Surrogate-model predictions

{"compound": "Ge", "space_group": "Fd-3m", "system": "-2 state of C on interstitial sites, diamond-cubic", "method": "ML-predicted HSE06", "kinetic barrier to long-range diffusion [eV]": 0.75}
{"compound": "MgO", "space_group": "Fm-3m", "system": "Ni on the Mg site paired with a Mg vacancy in the -1 charge state, rock-salt", "method": "estimated HSE06", "long-range migration barrier [eV]": 1.94}
{"compound": "monoclinic ZrO2", "space_group": "P21/c", "system": "C on O's site next to interstitial N", "method": "ML-predicted HSE06", "remark": "shallow levels aren't counted", "transition level for +7/+5 relative to the VBM [eV]": 0.97}
{"compound": "diamond cubic Si", "space_group": "Fd-3m", "system": "K_i-Si_i complex", "method": "ML-estimated HSE06", "binding energy when E_F lies at the valence band's top [eV]": -0.37}
{"compound": "HfO2", "space_group": "Pca21", "system": "empty Hf lattice site paired with W at a site normally held by Hf at nearest-neighbour distance", "method": "estimated HSE06", "binding energy (positive if they attract) (W_Hf(-1) + v_Hf(-4) → W_Hf–v_Hf(-5)) [eV]": -0.39}
{"compound": "3C-SiC", "system": "+2 state of the Cu interstitial", "method": "ML-estimated r2SCAN", "migration barrier [eV]": 1.95}
{"compound": "bixbyite In2O3", "space_group": "Ia-3", "system": "Fe_In-N_O pair", "method": "surrogate HSE06", "binding energy, neutral complex from neutral partners [eV]": 0.35}
{"compound": "InP", "space_group": "F-43m", "system": "mobile interstitial Au in the -1 charge state, zinc-blende", "method": "ML-estimated HSE06", "activation energy for migration [eV]": 0.75}
{"compound": "tetragonal SrTiO3", "space_group": "I4/mcm", "system": "Al on Ti's site next to Mg on Ti's site", "method": "ML-predicted HSE06", "remark": "shallow levels aren't counted", "-1/-3 charge-state transition energy above the VBM [eV]": 0.9}
{"compound": "α-Al2O3", "system": "complex of a B atom occupying an Al site and a Co_i interstitial", "method": "surrogate HSE06", "binding energy of the pair in charge state 0 [eV]": 1.67}
{"compound": "wurtzite GaN", "system": "Si atom occupying a Ga site beside La replacing a Ga atom", "method": "ML-predicted HSE06", "stabilization energy of the pair in La_Ga(0) + Si_Ga(+1) → La_Ga–Si_Ga(+1) [eV]": 0.21}
{"compound": "cubic Y2O3", "space_group": "Ia-3", "system": "Ta in place of one Y atom next to an extra, interstitial O atom", "method": "ML-HSE06", "binding energy (positive if they attract) (Fermi level at the conduction band's bottom) [eV]": -0.14}